A fitted model's guesses for materials that may not exist (not simulated directly):

| compound | method | remark | result |
|---|---|---|---|
| NaSbO3/La0.5Bi0.5ScO3 interface, (001) orientation, at the in-plane lattice constant of SrTiO3 | an ML model of a dielectric-dependent hybrid with spin–orbit coupling | this method failed a lab check | valence band offset of NaSbO3 with respect to La0.5Bi0.5ScO3 -1.68 eV |
| PbSnO3/Ba0.5Pb0.5HfO3 interface, (001) orientation, at the in-plane lattice constant of Sr0.5Ca0.5Zr0.75Ti0.25O3 | an ML model of a dielectric-dependent hybrid with spin–orbit coupling | this method failed a lab check | valence band offset of PbSnO3 with respect to Ba0.5Pb0.5HfO3 -0.01 eV |
| Ca0.5Pb0.5Hf0.5Ti0.5O3/LaScO3 interface, (001) orientation, at the in-plane lattice constant of Ca0.5Pb0.5Zr0.5Ge0.5O3 | an ML model of a dielectric-dependent hybrid with spin–orbit coupling | this method failed a lab check | valence band offset of Ca0.5Pb0.5Hf0.5Ti0.5O3 with respect to LaScO3 1.20 eV |
| AgNbO3/BiInO3 interface, (001) orientation, at the in-plane lattice constant of SrTiO3 | an ML model of a dielectric-dependent hybrid with spin–orbit coupling | this method failed a lab check | valence band offset of AgNbO3 with respect to BiInO3 0.04 eV |
| NaTa0.5Sb0.5O3/K0.5Ag0.5TaO3 on KTa0.25Nb0.75O3(001) | an ML model of a dielectric-dependent hybrid with spin–orbit coupling | this method failed a lab check | valence band offset of NaTa0.5Sb0.5O3 with respect to K0.5Ag0.5TaO3 -0.61 eV |
| KTaO3/SrHfO3 interface, (001) orientation, at the in-plane lattice constant of Ba0.5Pb0.5Hf0.75Ti0.25O3 | an ML model of a dielectric-dependent hybrid with spin–orbit coupling | this method failed a lab check | valence band offset of KTaO3 with respect to SrHfO3 0.47 eV |
| SrSn0.75Ge0.25O3/NaSbO3 interface, (001) orientation, at the in-plane lattice constant of K0.5Ag0.5Ta0.75Sb0.25O3 | an ML model of a dielectric-dependent hybrid with spin–orbit coupling | this method failed a lab check | valence band offset of SrSn0.75Ge0.25O3 with respect to NaSbO3 0.21 eV |
| β-AlIn0.5Ga0.5O3/β-AlIn0.25Ga0.75O3 interface, (001) orientation, at the in-plane lattice constant of β-Al1.25Ga0.75O3 | an ML model of a dielectric-dependent hybrid with spin–orbit coupling | this method failed a lab check | valence band offset of β-AlIn0.5Ga0.5O3 with respect to β-AlIn0.25Ga0.75O3 0.22 eV |
| BaSnO3/KNbO3 interface, (001) orientation, at the in-plane lattice constant of LSAT | an ML model of a dielectric-dependent hybrid with spin–orbit coupling | this method failed a lab check | valence band offset of BaSnO3 with respect to KNbO3 -0.39 eV |
| SrZr0.25Hf0.75O3/KNbO3 interface, (001) orientation, at the in-plane lattice constant of LaAl0.5Ga0.5O3 | an ML model of a dielectric-dependent hybrid with spin–orbit coupling | this method failed a lab check | valence band offset of SrZr0.25Hf0.75O3 with respect to KNbO3 -0.18 eV |
| BaTiO3/PbHfO3 on SrTiO3(001) | an ML model of a dielectric-dependent hybrid with spin–orbit coupling | this method failed a lab check | valence band offset of BaTiO3 with respect to PbHfO3 -0.50 eV |
| PbSnO3/CaZr0.75Ti0.25O3 interface, (001) orientation, at the in-plane lattice constant of PbSnO3 | an ML model of a dielectric-dependent hybrid with spin–orbit coupling | this method failed a lab check | valence band offset of PbSnO3 with respect to CaZr0.75Ti0.25O3 0.88 eV |
| BiGaO3/LaIn0.5Lu0.5O3 on BaTiO3(001) | an ML model of a dielectric-dependent hybrid with spin–orbit coupling | this method failed a lab check | valence band offset of BiGaO3 with respect to LaIn0.5Lu0.5O3 0.59 eV |
| β-Al0.5Ga1.5O3/β-Al0.75In0.25GaO3 interface, (−201) orientation, at the in-plane lattice constant of β-In0.25Ga1.75O3 | an ML model of a dielectric-dependent hybrid with spin–orbit coupling | this method failed a lab check | valence band offset of β-Al0.5Ga1.5O3 with respect to β-Al0.75In0.25GaO3 -0.01 eV |
| LaGa0.25Sc0.75O3/PbTiO3 interface, (001) orientation, at the in-plane lattice constant of BiScO3 | an ML model of a dielectric-dependent hybrid with spin–orbit coupling | this method failed a lab check | valence band offset of LaGa0.25Sc0.75O3 with respect to PbTiO3 -1.12 eV |
| β-Al1.5In0.5O3/β-Al0.75In0.25GaO3 on β-Al1.25In0.25Ga0.5O3(−201) | an ML model of a dielectric-dependent hybrid with spin–orbit coupling | this method failed a lab check | valence band offset of β-Al1.5In0.5O3 with respect to β-Al0.75In0.25GaO3 -0.09 eV |
| KNbO3/Ba0.5Sr0.5ZrO3 interface, (001) orientation, at the in-plane lattice constant of BiIn0.75Lu0.25O3 | an ML model of a dielectric-dependent hybrid with spin–orbit coupling | this method failed a lab check | valence band offset of KNbO3 with respect to Ba0.5Sr0.5ZrO3 0.64 eV |
| KTa0.25Nb0.75O3/SrZr0.75Hf0.25O3 interface, (001) orientation, at the in-plane lattice constant of KTa0.75Nb0.25O3 | an ML model of a dielectric-dependent hybrid with spin–orbit coupling | this method failed a lab check | valence band offset of KTa0.25Nb0.75O3 with respect to SrZr0.75Hf0.25O3 0.41 eV |
| LaAl0.5Lu0.5O3/SrZrO3 on Sr0.5Pb0.5ZrO3(001) | an ML model of a dielectric-dependent hybrid with spin–orbit coupling | this method failed a lab check | valence band offset of LaAl0.5Lu0.5O3 with respect to SrZrO3 0.73 eV |
| β-Al0.25In0.25Ga1.5O3/β-Al1.25In0.5Ga0.25O3 interface, (−201) orientation, at the in-plane lattice constant of β-Al0.25In0.25Ga1.5O3 | an ML model of a dielectric-dependent hybrid with spin–orbit coupling | this method failed a lab check | valence band offset of β-Al0.25In0.25Ga1.5O3 with respect to β-Al1.25In0.5Ga0.25O3 0.06 eV |
| NaNb0.75Sb0.25O3/LaScO3 interface, (001) orientation, at the in-plane lattice constant of LSAT | an ML model of a dielectric-dependent hybrid with spin–orbit coupling | this method failed a lab check | valence band offset of NaNb0.75Sb0.25O3 with respect to LaScO3 -0.45 eV |
| NaSbO3/LaSc0.75Lu0.25O3 on SrTiO3(001) | an ML model of a dielectric-dependent hybrid with spin–orbit coupling | this method failed a lab check | valence band offset of NaSbO3 with respect to LaSc0.75Lu0.25O3 -1.18 eV |
| K0.5Na0.5TaO3/PbTiO3 interface, (001) orientation, at the in-plane lattice constant of Sr0.5Pb0.5TiO3 | an ML model of a dielectric-dependent hybrid with spin–orbit coupling | this method failed a lab check | valence band offset of K0.5Na0.5TaO3 with respect to PbTiO3 -1.33 eV |
| Sr0.5Pb0.5SnO3/SrSnO3 on YScO3(001) | an ML model of a dielectric-dependent hybrid with spin–orbit coupling | this method failed a lab check | valence band offset of Sr0.5Pb0.5SnO3 with respect to SrSnO3 1.26 eV |
| β-In0.5Ga1.5O3/β-AlIn0.25Ga0.75O3 interface, (−201) orientation, at the in-plane lattice constant of β-Al0.5In0.25Ga1.25O3 | an ML model of a dielectric-dependent hybrid with spin–orbit coupling | this method failed a lab check | valence band offset of β-In0.5Ga1.5O3 with respect to β-AlIn0.25Ga0.75O3 0.38 eV |
| NaTaO3/SrZrO3 interface, (001) orientation, at the in-plane lattice constant of BiScO3 | an ML model of a dielectric-dependent hybrid with spin–orbit coupling | this method failed a lab check | valence band offset of NaTaO3 with respect to SrZrO3 0.44 eV |
| BiScO3/YInO3 interface, (001) orientation, at the in-plane lattice constant of Ba0.5Pb0.5SnO3 | an ML model of a dielectric-dependent hybrid with spin–orbit coupling | this method failed a lab check | valence band offset of BiScO3 with respect to YInO3 0.58 eV |
| NaSbO3/NaTaO3 on KTaO3(001) | an ML model of a dielectric-dependent hybrid with spin–orbit coupling | this method failed a lab check | valence band offset of NaSbO3 with respect to NaTaO3 -0.36 eV |
| Sr0.5Pb0.5SnO3/CaSnO3 on KTaO3(001) | an ML model of a dielectric-dependent hybrid with spin–orbit coupling | this method failed a lab check | valence band offset of Sr0.5Pb0.5SnO3 with respect to CaSnO3 1.30 eV |
| AgTaO3/NaTa0.25Sb0.75O3 on Ba0.5Ca0.5HfO3(001) | an ML model of a dielectric-dependent hybrid with spin–orbit coupling | this method failed a lab check | valence band offset of AgTaO3 with respect to NaTa0.25Sb0.75O3 0.82 eV |
| AgNbO3/KTa0.25Nb0.75O3 interface, (001) orientation, at the in-plane lattice constant of Ba0.5Sr0.5HfO3 | an ML model of a dielectric-dependent hybrid with spin–orbit coupling | this method failed a lab check | valence band offset of AgNbO3 with respect to KTa0.25Nb0.75O3 0.47 eV |
| Ba0.5Sr0.5HfO3/SrSnO3 interface, (001) orientation, at the in-plane lattice constant of BaTiO3 | an ML model of a dielectric-dependent hybrid with spin–orbit coupling | this method failed a lab check | valence band offset of Ba0.5Sr0.5HfO3 with respect to SrSnO3 0.27 eV |